Rough figures, taken from calculations and perturbed at random

A Sc–vacancy defect pair (Sc_Hf–v_O) in hafnium oxide in Pca21 was studied in approximate HSE06, where its complex binding energy for EF at the CBM (isolated defects minus complex) equals -0.26 eV.